None of the values below was calculated or measured; each is a machine-learned estimate of what the named method would yield. Some random noise has been added.

We consider K(110) on calcium hexaboride-type LaB₆(111) with 1.1e15 atoms/cm² of Zr where the two meet (remark: not checked against measurements), for which the surrogate DFT (r2SCAN) work of separation is 0.7 J m-2.
With surrogate DFT (r2SCAN), the film-substrate work of separation (including relaxation, with the impurity remaining on the surface where it is more stable) for the interface between Cu(001) and shcherbinaite-type V₂O₅(001) containing H impurities at 9.8e14 cm⁻² (remark: not checked against measurements) is 0.51 J m-2.
Turning to an interface holding a sheet density of 5.5e14 Mn atoms per cm² between Cr(110) and rock salt-type KCl(110) (remark: this method failed a lab check: a work of adhesion's change between two substrates), the surrogate r2SCAN+rVV10 relaxed work of adhesion amounts to 1.0 J m-2.
Evaluating the relaxed work of separation (cost per unit area of detaching the film, with the impurity on the more favourable face) for Sn(100) bonded to B-terminated aluminium diboride-type ScB₂(112̄1) with 5.7 atoms/nm² of Cl in between (remark: not checked against measurements) with surrogate DFT (r2SCAN) gives 0.5 J m-2.
The value we adopt for the surrogate r2SCAN+rVV10 relaxed work of separation (impurity left on the energetically preferred surface) of the Cu(111)/HfO₂(1̄11) (baddeleyite type) interface with Cr at a coverage of 0.38 ML (remark: this method failed a lab check: a work of adhesion's change between two substrates) is about 1.5 J m-2.
In surrogate r2SCAN+rVV10, the relaxed adhesion energy (work per area to split the interface, minimized over which surface keeps the impurity) associated with Hf(0001) on Mo-terminated A15-type Mo₃Si(110) with Cl at an areal density of 9.9 nm^-2 where the two meet (remark: this method has passed no lab check, and failed one on pairs that react) is 0.9 J m-2.
For an interface holding 7.2e14 atoms/cm² of H between Cd(0001) and β-YF3-type YF₃(010) (remark: not checked against measurements), the relaxed separation work at the surrogate DFT (r2SCAN) level of theory is 0.13 J m-2.
At the surrogate DFT (r2SCAN) level, the impurity-modified work of separation for a layer of Sb(0001) on a substrate of A-type sesquioxide-type La₂O₃(0001) with 5.8 atoms of H per square nanometre sandwiched between them (remark: not checked against measurements) is 0.1 J m-2.
Checked the surrogate r2SCAN+rVV10 work of separation (relaxed, with the impurity staying on whichever surface gives the lower energy) for the interface between Au(001) and anti-CdI2-type Nb₂C(011̄2) containing O impurities at 4.3e14 cm⁻² (remark: this method has passed no lab check, and failed one on pairs that react) and got 1.48 J m-2.
For Nb(110) in contact with ilmenite-type MgTiO₃(101̄4) across an interface containing S at a coverage of 0.89 ML (remark: not checked against measurements), the surrogate DFT (r2SCAN) work of separation (relaxed, with the impurity staying on whichever surface gives the lower energy) is about 0.4 J m-2.
The surrogate r2SCAN+rVV10 value of the relaxed separation work for the Sb(0001)/wurtzite-type ZnO(101̄0) interface with 10.9 atoms/nm² of S (remark: this method failed a lab check: a work of adhesion's change between two substrates) is 0.49 J m-2.
In surrogate r2SCAN+rVV10, the relaxed interfacial work of separation associated with the Bi(0001)/FeB-type TiSi(210) junction incorporating O at a dose of 6.2e14 cm^-2 (remark: this method has passed no lab check, and failed one on pairs that react) is 0.5 J m-2.
Surrogate r2SCAN+rVV10 | Sr(001) deposited over 0.44 ML of Cl on CrB-type YSi(010) (remark: this method has passed no lab check, and failed one on pairs that react) | relaxed separation energy per unit area | 1.1 J m-2
Our surrogate DFT (r2SCAN) estimate of the relaxed interfacial work of separation for the Cu(001)/rutile-type SnO₂(110) interface with 7.0 atoms/nm² of S (remark: not checked against measurements) is 0.32 J m-2.
Our surrogate DFT (r2SCAN) estimate of the relaxed separation energy per unit area for the Li(110)/wurtzite-type ZnO(101̄0) boundary decorated with Mn at an areal density of 12.9 nm^-2 (remark: not checked against measurements) is 1.3 J m-2.
Based on surrogate DFT (r2SCAN), the relaxed adhesion energy (work per area to split the interface, minimized over which surface keeps the impurity) for Sr(111) on N-terminated ε-Fe2N-type Ta₂N(1̄21̄1) with 13.7 C atoms per square nanometre where the two meet (remark: not checked against measurements) is estimated at 1.7 J m-2.
Modelling the RuAl(110)/W-terminated tungsten carbide-type WC(0001) junction incorporating Si at 10.3 atoms per nm² (remark: not checked against measurements) with surrogate DFT (r2SCAN), one finds that the work of separation is about 3.83 J m-2.
